Neural-network predictions for real and hypothetical materials:

[ML-r2SCAN+rVV10] Bi3B4Br5 (space group P1): hole mass = 1.04 m_e